1. amorphous Ta2O5-ZrO2-GeO2 (molar ratio 41.8:39.7:18.4): ML-r2SCAN+rVV10 (remark: a learned potential made the glass) mean number of nearest neighbours around a cation 5.7
2. NaUH2Cl8 (P-1): ML-r2SCAN+rVV10 shifted to the HSE06 gap static electronic birefringence 0.09